Estimates for ideal, clean interfaces

## In (110)/RuSb2 (010)
estimated r2SCAN+rVV10 results
remark: this method failed a lab check: work of separation
W_sep: 1.36 J/m²

## Rh (100)/CaZnF4 (001)
estimated r2SCAN+rVV10 results
remark: this method failed a lab check: work of separation
W_sep: 0.67 J/m²

## I4/mmm NbPd3(112) on P6/mmm BaAg5(11-21)
estimated r2SCAN+rVV10 results
W_sep: 2.47 J/m²

## ScAs (100)/LaCu2 (0001)
estimated r2SCAN+rVV10 results
W_sep: 1.63 J/m²